ML-r2SCAN+rVV10 gives amorphous Si0.75Bi0.14Ti0.11O1.93 (remark: a learned potential made the glass) an elastic modulus of 58 GPa. ML-r2SCAN+rVV10 gives amorphous Ti74Y26 oxynitride with 39% N (remark: a learned potential made the glass) an elastic modulus of 142 GPa.